Surrogate-model predictions

At the surrogate r2SCAN level, Mn migration by the interstitial mechanism in BAs in F-43m (zinc-blende, charge +3) shows a migration barrier of 2.13 eV.
According to surrogate HSE06, Re migration by the interstitial mechanism in Y3Al5O12 in Ia-3d (garnet, charge +2) has a migration barrier of 1.43 eV.
At the surrogate r2SCAN level, Sb migration by the interstitial mechanism in TiO2 in P42/mnm (rutile, charge -1) shows a migration barrier of 1.17 eV.
According to ML-HSE06, migration of the cobalt interstitial in ordered crystalline InGaZnO4 (charge state 0) has a migration barrier of 0.35 eV.
According to estimated r2SCAN, Pd migration by the interstitial mechanism in ZnO in P63mc (wurtzite, charge +2) has a migration barrier of 1.01 eV.
According to surrogate r2SCAN, migration of the N_Ti–V_Ti pair in C54 TiSi2 has a migration barrier of 3.26 eV.
According to ML-estimated r2SCAN, migration of the Te_Ag–V_Ag pair in Ag has a migration barrier of 0.6 eV.
At the ML-predicted r2SCAN level, migration of the nitrogen interstitial in rhombohedral LaAlO3 (charge state -3) shows a migration barrier of 1.72 eV.
According to ML-estimated r2SCAN, migration of the W_C–V_C pair in 4H-SiC (charge state +1) has a migration barrier of 4.92 eV.
According to ML-r2SCAN, migration of the C_Ni–V_Ni pair in Ni has a migration barrier of 1.24 eV.
According to ML-r2SCAN, migration of the zirconium interstitial in hexagonal La2O3 (charge state +2) has a migration barrier of 1.62 eV.
At the estimated r2SCAN level, migration of the Lu_Co–V_Co pair in hcp Co shows a migration barrier of 1.33 eV.
At the ML-r2SCAN level, migration of the hafnium interstitial in InP (charge state +1) shows a migration barrier of 1.46 eV.
According to estimated r2SCAN, migration of the iron interstitial in bixbyite In2O3 (charge state +1) has a migration barrier of 0.72 eV.
According to estimated HSE06, migration of the W_Ga–V_Ga pair in GaAs (charge state -2) has a migration barrier of 2.31 eV.
At the surrogate r2SCAN level, As migration by the vacancy mechanism in ZrO2 in P21/c (monoclinic, on O's site, paired with a vacancy of O, charge -1) shows a migration barrier of 2.89 eV.
At the estimated HSE06 level, migration of the vanadium interstitial in rhombohedral LiTaO3 (charge state +5) shows a migration barrier of 3.02 eV.
At the surrogate r2SCAN level, Ta migration by the interstitial mechanism in YOF in R-3m (rhombohedral, charge 0) shows a migration barrier of 1.9 eV.
According to ML-predicted HSE06, migration of the nitrogen interstitial in zircon-type ZrSiO4 (charge state -1) has a migration barrier of 1.48 eV.
At the surrogate r2SCAN level, migration of the As_O–V_O pair in θ-Al2O3 (charge state +1) shows a migration barrier of 2.76 eV.
At the ML-estimated r2SCAN level, migration of the Br_P–V_P pair in GaP (charge state -1) shows a migration barrier of 2.95 eV.
According to ML-r2SCAN, migration of the copper interstitial in monoclinic HfO2 (charge state 0) has a migration barrier of 1.92 eV.
According to estimated r2SCAN, migration of the carbon interstitial in cuprite Cu2O (charge state +2) has a migration barrier of 0.97 eV.
According to surrogate r2SCAN, migration of the hafnium interstitial in β-Ga2O3 (charge state +2) has a migration barrier of 1.88 eV.
According to surrogate r2SCAN, Sr migration by the vacancy mechanism in ZnTe in F-43m (zinc-blende, on Zn's site, paired with a vacancy of Zn, charge -2) has a migration barrier of 1.7 eV.
At the estimated r2SCAN level, migration of the manganese interstitial in zircon-type HfSiO4 (charge state +3) shows a migration barrier of 0.63 eV.
At the ML-HSE06 level, migration of the Mn_Si–V_Si pair in Si (charge state 0) shows a migration barrier of 1.37 eV.
At the surrogate r2SCAN level, migration of the I_Ta–V_Ta pair in WC-type TaN shows a migration barrier of 3.7 eV.
At the ML-estimated HSE06 level, migration of the bismuth interstitial in tetragonal SnO (charge state +5) shows a migration barrier of 1.44 eV.
At the estimated HSE06 level, migration of the tantalum interstitial in GaSb (charge state +3) shows a migration barrier of 1.67 eV.
At the ML-predicted r2SCAN level, Ge migration by the interstitial mechanism in BeO in P63mc (wurtzite, charge 0) shows a migration barrier of 1.07 eV.
At the surrogate r2SCAN level, migration of the ruthenium interstitial in zinc-blende ZnS (charge state +3) shows a migration barrier of 1.28 eV.